Surrogate-model predictions

* I4/mmm In(101) on R-3m As(0001): ML-estimated r2SCAN+rVV10 work of separation per unit area 0.5 J/m^2
* Ag(110) [Fm-3m] deposited on LiB3O5(100) [Pna21]: ML-estimated r2SCAN+rVV10 (remark: this method failed a lab check: work of separation) work of separation per unit area 0.6 J/m^2
* Mg(0001) deposited on ZnO(11−20) (wurtzite type): ML-estimated r2SCAN+rVV10 (remark: this method failed a lab check: a work of adhesion's change between two substrates) interface separation energy 1.4 J/m^2
* BaSnO3(110) [Pm-3m] deposited on NaBr(110) [Fm-3m]: ML-estimated r2SCAN+rVV10 work of separation per unit area 1 J/m^2
* Os(0001) deposited on Y2Si2O7(110) (thortveitite type): ML-estimated r2SCAN+rVV10 (remark: this method failed a lab check: a work of adhesion's change between two substrates) interface separation energy 1.1 J/m^2
* Ca(001) deposited on MoB2(10−14) (rhombohedral MoB2 type): ML-estimated r2SCAN+rVV10 (remark: this method has passed no lab check, and failed one on pairs that react) interface separation energy 2.3 J/m^2
* Mo(110) [Im-3m] deposited on YI3(0001) [R-3]: ML-estimated r2SCAN+rVV10 (remark: this method failed a lab check: work of separation) work of separation per unit area 0.5 J/m^2
* SrPd5(0001) [P6/mmm] deposited on Ta2C(01-11) [P-3m1]: ML-estimated r2SCAN+rVV10 work of separation per unit area 4.2 J/m^2
* VTc(110) [Pm-3m] deposited on CuInSe2(101) [I-42d]: ML-estimated r2SCAN+rVV10 (remark: this method failed a lab check: work of separation) work of separation per unit area 2.3 J/m^2
* SrSe(100) [Fm-3m] deposited on Li2Se(111) [Fm-3m]: ML-estimated r2SCAN+rVV10 work of separation per unit area 0.4 J/m^2
* YNiBi(110) [F-43m] deposited on CuInSe2(110) [I-42d]: ML-estimated r2SCAN+rVV10 work of separation per unit area 1.3 J/m^2
* V8N(100) [P42/mnm] deposited on TiRe(110) [Pm-3m]: ML-estimated r2SCAN+rVV10 work of separation per unit area 6.5 J/m^2
* V3Sb(100) [Pm-3n] deposited on Ca2Ge(001) [Pnma]: ML-estimated r2SCAN+rVV10 (remark: this method failed a lab check: work of separation) work of separation per unit area 1.8 J/m^2
* Cu2SnTe3(010) [Imm2] deposited on ZnS(110) [F-43m]: ML-estimated r2SCAN+rVV10 (remark: this method failed a lab check: work of separation) work of separation per unit area 0.2 J/m^2
* WSi2(101) [I4/mmm] deposited on BaMoO3(100) [Pm-3m]: ML-estimated r2SCAN+rVV10 work of separation per unit area 2.2 J/m^2
* P4/nmm CuMnAs(100) on Fm-3m Cu(111): ML-estimated r2SCAN+rVV10 work of separation per unit area 2.6 J/m^2
* ZrB12(100) [Fm-3m] deposited on ZrC(100) [Fm-3m]: ML-estimated r2SCAN+rVV10 work of separation per unit area 3.1 J/m^2
* MoSi2(001) [I4/mmm] deposited on Ag2GeO3(001) [P212121]: ML-estimated r2SCAN+rVV10 (remark: this method failed a lab check: work of separation) work of separation per unit area 2.5 J/m^2
* UO3(110) [Pm-3m] deposited on CuGaTe2(110) [I-42d]: ML-estimated r2SCAN+rVV10 work of separation per unit area 0.9 J/m^2
* P63mc Ru7B3(0001) on Cmce Ga(001): ML-estimated r2SCAN+rVV10 work of separation per unit area 4 J/m^2
* Pm-3n Nb3Ge(100) on Ia-3 Sc2O3(100): ML-estimated r2SCAN+rVV10 (remark: this method failed a lab check: work of separation) work of separation per unit area 1.9 J/m^2
* I41md TaP(001) on P63/mmc Re(10-10): ML-estimated r2SCAN+rVV10 work of separation per unit area 5.6 J/m^2
* La2Pd2O5(100) [P42/m] deposited on SnSe2(0001) [P-3m1]: ML-estimated r2SCAN+rVV10 work of separation per unit area 0.5 J/m^2
* CdCN2(01-12) [R-3m] deposited on NaHoS2(10-14) [R-3m]: ML-estimated r2SCAN+rVV10 work of separation per unit area 0.5 J/m^2